Surrogate-model predictions

surrogate HSE06 predicts that substitutional Hf on the Si site immediately neighbouring a single Y atom replacing Si in β-Si3N4 has a pair binding energy for a Fermi level at the conduction band's bottom of -0.96 eV.

ML-predicted HSE06 gives Cl on O's site next to P on O's site in β-Ga2O3 a binding energy evaluated at mid-gap of -0.13 eV.

surrogate HSE06 predicts that the Be_Ga-H_i complex in zinc-blende GaAs has a pair binding energy at total charge 0 of 0.74 eV.

ML-estimated HSE06 predicts that the Si interstitial paired with the Li_i defect at nearest-neighbour distance in α-quartz SiO2 has a fixed-charge binding energy for Li_i(+1) + Si_i(+2) → Li_i–Si_i(+3) of -1.76 eV.

surrogate HSE06 gives a Ti_W substitution next to a missing selenium atom in 2H-WSe2 (P63/mmc) a binding energy (positive if they attract) (between neutral defects) of 0.38 eV.

ML-predicted HSE06 gives a V_C vacancy beside a P atom occupying a C site in 4H-SiC a defect-pair binding energy for P_C(+1) + v_C(-2) → P_C–v_C(-1) of 1.9 eV.

estimated HSE06 predicts that aluminum replacing a hafnium atom next to a hafnium vacancy in o-HfO2 (Pca21) has a neutral-state association energy of 1.16 eV.

ML-estimated HSE06 predicts that a Cl_i interstitial beside B substituting for In in zinc-blende InP has a charge-conserving binding energy for B_In(0) + Cl_i(+1) → B_In–Cl_i(+1) of 0.58 eV.

ML-predicted HSE06 predicts that a Lu atom occupying a Be site beside Cl substituting for O in wurtzite BeO has a binding energy of the complex formed via Cl_O(+1) + Lu_Be(+1) → Cl_O–Lu_Be(+2) of -0.32 eV.

surrogate HSE06 gives a Pt_C substitution paired with a copper interstitial in C (Fd-3m) a binding energy (positive if they attract) (Pt_C(-1) + Cu_i(-1) → Pt_C–Cu_i(-2)) of 2.58 eV.

ML-estimated HSE06 gives a complex of one Ta atom in place of a host Cd atom and the Zn_Cd substitutional defect at nearest-neighbour separation in zinc-blende CdTe a neutral binding energy of 0.05 eV.

ML-HSE06 gives the O_Te-V_Zn pair in zinc-blende ZnTe a binding energy of the neutral pair of 0.47 eV.